Output of a DFT surrogate for possibly hypothetical materials (not simulated directly)

Pd(001) coating on Pd₂Si(10−11) / ML-r2SCAN+rVV10 (remark: this method failed a lab check) / work of interfacial separation per unit area 3.34 J m-2
Pd(111) on Li2O(110) (antifluorite structure) / ML-r2SCAN+rVV10 (remark: this method failed a lab check) / work of interfacial separation per unit area 1.25 J m-2
Pd(001) coating on BAs(110) / ML-r2SCAN+rVV10 (remark: this method failed a lab check) / work of interfacial separation per unit area 2.88 J m-2
Sb(0001) coating on B-terminated AlB₂(10−14) / ML-r2SCAN+rVV10 (remark: this method failed a lab check) / work of interfacial separation per unit area 0.79 J m-2